Rb3Al2(PO4)3 (P-1) by ML-r²SCAN → ε_s 5.99
NdInSb2O8 (I41/acd) by ML-r²SCAN → ε_s 13.3
MnZrTiO6 (P42nm) by ML-r²SCAN+U and HSE06 → ε_s 40.3
Li4Zn(NH2)6 (C2/c) by ML-r²SCAN → ε_s 5.69
SrGeP2 (I-42d) by ML-r²SCAN → ε_s 19.8
Rb2Np3CuP2O15 (P1) by ML-r²SCAN and HSE06 → ε_s 9.9
BaTaSbSe6 (P63/m) by ML-r²SCAN → ε_s 24.2
LiGeAs3 (P-31m) by ML-r²SCAN+rVV10 → ε_s 15.4
Al2AsP (R3m) by ML-HSE06+D3 → ε_s 9.6
Ba2La2ZnW2O12 (R-3) by ML-r²SCAN → ε_s 28.3
Cs2AgGe3Sb (P213) by ML-r²SCAN and r²SCAN+rVV10 → ε_s 13.0
FeRh15O24 (Pc) by ML-r²SCAN+U, with HSE06's ε∞ → ε_s 13.3
Ba3GaHO4 (Pnma) by ML-r²SCAN → ε_s 17.8
LiAlSeTe (I212121) by ML-r²SCAN → ε_s 7.5
C6H6AgN3O4 (P21/c) by ML-r²SCAN → ε_s 5.47
TiMnGeO4 (Pnma) by ML-r²SCAN+U and HSE06 → ε_s 28.9
Ba4MnF10 (I4/m) by ML-r²SCAN+U and HSE06 → ε_s 10.8
BaGeV2O8 (C2/m) by ML-r²SCAN → ε_s 10.8
FeTi6VO16 (C2/m) by ML-r²SCAN+U, with PBEsol+U's ε∞ → ε_s 169
C14H26MgO20S2 (P-1) by ML-r²SCAN and r²SCAN+rVV10 → ε_s 4.65
manganese(II) telluride (Fm-3m) by ML-r²SCAN+U and HSE06 → ε_s 28.3
Ac3Au3As4 (I-43d) by ML-r²SCAN → ε_s 30.3
Ca4ScIn2FeO10 (I4/mmm) by ML-r²SCAN → ε_s 25.1
Fe2CaReO6 (P-1) by ML-PBEsol+U → ε_s 23.3